Learned estimates of DFT results.

Calculations on the AgInSe$_{2}$(101) [I-42d]/CdP$_{2}$(100) [Pna2$_{1}$] heterointerface with ML-r²SCAN+rVV10 with HSE06 band edges yield a hole barrier from AgInSe$_{2}$ into CdP$_{2}$ of -0.2 eV.